Machine-learning estimates, not calculations

silicon carbide [P6$_{3}$mc], Ru interstitial migration, 4H, q=+1
functional: ML-estimated r2SCAN meta-GGA
migration barrier: 2.29 eV